Compound, Theory, Remark, Threshold shift [V]
amorphous SiO2/HfO2 with an oxide layer of 50% Pa and 50% Ta, ML-r2SCAN, a learned potential made the glass; this method failed a lab check; the HfO2 is largely crystalline, -0.208
"a-SiO2/(Ga,Cs)O_x/a-HfO2 (interlayer with Ga:Cs = 50:50 and 10.9×10¹⁴ cations cm⁻²)", ML-r2SCAN, a learned potential made the glass; this method failed a lab check; the HfO2 is largely crystalline, -1.071
amorphous SiO2/HfO2 with an oxide layer of 50% In and 50% Nb, ML-r2SCAN, a learned potential made the glass; this method failed a lab check; the HfO2 is largely crystalline, -0.139
"a-SiO2/(Pm,Ba)O_x/a-HfO2 (Pm:Ba = 75:25 in the interlayer)", ML-r2SCAN, a learned potential made the glass; this method failed a lab check; the HfO2 is largely crystalline, -0.825
"a-SiO2/(Ho,Ba)O_x/a-HfO2 (Ho:Ba = 75:25 in the interlayer)", ML-r2SCAN, a learned potential made the glass; this method failed a lab check; the HfO2 is largely crystalline, -0.663
amorphous SiO2/HfO2 with an oxide layer of 75% Ta and 25% Pb, ML-r2SCAN, a learned potential made the glass; this method failed a lab check; the HfO2 is largely crystalline, -0.377
"a-SiO2/(Sc,Zr)O_x/a-HfO2 (Sc:Zr = 75:25 in the interlayer)", ML-r2SCAN, a learned potential made the glass; this method failed a lab check; the HfO2 is largely crystalline, -0.099
"a-SiO2/(Zr,Bi)O_x/a-HfO2 (Zr:Bi = 75:25 in the interlayer)", ML-r2SCAN, a learned potential made the glass; this method failed a lab check; the HfO2 is largely crystalline, -0.282
"a-SiO2/(Ag,Nd)O_x/a-HfO2 (Ag:Nd = 50:50 in the interlayer)", ML-r2SCAN, a learned potential made the glass; this method failed a lab check; the HfO2 is largely crystalline, -0.855
amorphous SiO2/HfO2 gate stack with BO_x dipole layer, ML-r2SCAN, a learned potential made the glass; this method failed a lab check; the HfO2 is largely crystalline, -0.140
"a-SiO2/(Ce,Tl)O_x/a-HfO2 (Ce:Tl = 75:25 in the interlayer)", ML-r2SCAN, a learned potential made the glass; this method failed a lab check; the HfO2 is largely crystalline, -0.573
"a-SiO2/(Eu,Th)O_x/a-HfO2 (Eu:Th = 50:50 in the interlayer)", ML-r2SCAN, a learned potential made the glass; this method failed a lab check; the HfO2 is largely crystalline, -0.410